Gd2GaGe2 in C2/c, #15 | ML-r²SCAN | interband imaginary permittivity ε″ at 1.25 eV 23.9
HfCo4Cr2 in P4_2/mnm, #136 | ML-r²SCAN | interband imaginary permittivity ε″ at 1.25 eV 41.1
Ba2CuIn7 in P-4m2, #115 | ML-r²SCAN | interband imaginary permittivity ε″ at 1.25 eV 22.5
In8Al in I4/mmm, #139 | ML-r²SCAN | interband imaginary permittivity ε″ at 1.25 eV 37.0